All values below are estimates from a machine-learned model of what the named method would give, not calculations or measurements. Some random noise has been added.

Entry for a single Li interstitial at the interface between ZrW2 and Si(111) (remark: an idealized interface): ML-estimated r2SCAN best-site segregation energy (interface minus semiconductor interior) = -0.13 eV.
We report the ML-estimated HSE06 pair binding strength (energy by which the neutral pair lies below its separate neutral constituents) for a single F interstitial next to the W-on-Si substitution in orthorhombic Si2N2O as 3.5 eV.
Density functional theory with ML-estimated HSE06 puts the binding energy for substitutional Cl on the O site immediately neighbouring an extra Mn atom between lattice sites in litharge-type SnO (remark: all defects neutral) at 0.34 eV.
For the TaGe2/Si(110) interface with Te occupying one Si site (remark: an idealized interface), we find the ML-estimated r2SCAN segregation energy (dopant energy at the best interface site minus that inside the semiconductor) to be -2.10 eV.
When Au(001) deposited over Cr at 6.9 atoms per nm² on baddeleyite-type HfO2(-111) (remark: this method failed a lab check: a work of adhesion's change between two substrates) is treated with ML-estimated r2SCAN+rVV10, the relaxed work of separation (cost per unit area of detaching the film, with the impurity on the more favourable face) is 1.5 J/m2.
In this work, the defect-pair binding energy for an extra Sc atom between lattice sites directly beside a single Cl atom replacing O in tetragonal SrTiO3 (remark: all defects neutral) at the ML-estimated HSE06 level is about 0.0 eV.
Going by ML-estimated HSE06, the total binding energy (neutral cluster relative to all its separate neutral parts, positive if bound) for a dopant-vacancy complex of composition AsS2V in Si should be 7.4 eV.
System: the first-neighbour pair formed by Sb occupying one P site and the Co-on-In substitution in InP (F-43m); functional: ML-estimated HSE06; pair dissociation energy (energy needed to split the neutral pair into isolated neutral defects): 0.5 eV.
For SiC (F-43m) containing interstitial Mn and In on the Si sublattice as nearest neighbours, we find the ML-estimated HSE06 binding energy (neutral pair relative to its separate neutral parts, positive if bound) to be 2.33 eV.
In the ML-estimated HSE06 description of Zr substituting for Ge with a single O interstitial as its nearest neighbour in SiGe, ordered as zinc blende (the real alloy is random), the binding energy (cost of moving the two defects far apart, all species neutral) is about 2.3 eV.
The ML-estimated HSE06 data give the neutral-interstitial binding energy for one Na atom in an interstitial position bound to a vacancy decorated with three Zn on adjacent substitutional sites in Ge (Fd-3m) as 2.1 eV.
Density functional theory with ML-estimated r2SCAN puts the segregation energy (minimum dopant energy over interface sites minus its energy within the semiconductor) for the Na_i defect at the interface of Si(111) with an overlayer of CoSi (FeSi type) (remark: an idealized interface) at about -2.7 eV.
Density functional theory with ML-estimated HSE06 puts the interstitial trapping energy (energy before capture minus energy after, neutral charge states throughout) for the complex formed when the Cr_i defect joins a monovacancy with three N substituted in its first shell in silicon at 0.7 eV.
For the binding energy of substitutional Na on the Ge site directly beside Sn substituting for Si in SiGe, ordered as zinc blende (the real alloy is random) (remark: all defects neutral), ML-estimated HSE06 yields 1.5 eV.
Modelling Si on the O sublattice adjacent to one H atom in place of a host O atom in CeO2 (Fm-3m) with ML-estimated HSE06, one finds that the neutral binding energy (referenced to the two isolated neutral defects, positive if pairing is favoured) is about -0.3 eV.
